Surrogate-model predictions for possibly hypothetical materials

the In0.6875Al0.25Ga0.0625As/In0.3125Al0.6875As0.875P0.125 interface on a (110) Cd0.0625Mg0.9375Se substrate was studied in ML-HSE06 with spin–orbit coupling (remark: this method failed a lab check), where its conduction band offset of In0.3125Al0.6875As0.875P0.125 with respect to In0.6875Al0.25Ga0.0625As equals 0.55 eV.

Within ML-r²SCAN+rVV10, a SrPd2 (110) (Fd-3m)/ZnS (110) (F-43m) junction (remark: this method failed a lab check) is found to have a work per unit area to separate the interface into two free surfaces of 1.38 J/m².

amorphous bismuth lead oxide (Bi0.87Pb0.13O1.435) was studied in ML-r²SCAN with HSE06's shift (remark: a learned potential made the glass; this method failed a lab check), where its predicted Tauc-plot optical bandgap equals 2.88 eV.

Li4Ag4I6BrCl (I-42m) was studied in ML-DFT-HSE06, where its predicted band gap Eg equals 3.49 eV.

amorphous hafnium niobium oxide (Hf0.96Nb0.04O2.02) was studied in ML-r²SCAN+rVV10 (remark: a learned potential made the glass), where its gravimetric density equals 9.34 g/cm³.

La2ErCu10Si2Mo3 (P2/m) was studied in ML-DFT-r2SCAN (remark: 4f levels left out), where its predicted band gap Eg equals 0.00 eV.

Within ML-DFT-r2SCAN, Ru6Ni2Al (R-3) is found to have a bulk modulus B of 272 GPa.

FeAlGe2O7 (P-1) was studied in ML-r²SCAN+U (remark: without LO-TO splitting), where its highest optical phonon frequency at Γ equals 865 cm-1.

Within ML-DFT-r2SCAN, the (100) surface of MgAg (Pnma) is found to have a work function Φ of 3.60 eV.

Rb6CaMg2Te4S2 (P1) was studied in ML-r²SCAN+rVV10, where its average lattice thermal conductivity κL at 300 K without isotope scattering (Boltzmann transport equation, r2SCAN) equals 0.54 W/m·K.

Within ML-r²SCAN+rVV10, the (114) facet of Ru4Ni3Bi (I4/mmm) is found to have a work function Φ of 4.65 eV.

Within ML-r²SCAN+rVV10, Ho4Sb3 (I-43d) is found to have an enthalpy of formation of -1.18 eV per atom.

Within ML-DFT-r2SCAN, the CuGa2–O-terminated diamond (001) interface is found to have an interfacial energy γ of -2.39 J/m².

amorphous HfYON (33.4 at.% Hf, 3.7 at.% Y, 44 at.% O and 18.9 at.% N) was studied in ML-r²SCAN+rVV10 (remark: a learned potential made the glass), where its ΔEf equals -3.12 eV per atom.

Within ML-DFT-HSE06, BiCl2 (R3m) is found to have a predicted band gap Eg of 1.08 eV.

Within ML-DFT-r2SCAN, Ca2YZn2Ge2O8(AsO4) (I4_1/acd) is found to have a G of 61 GPa.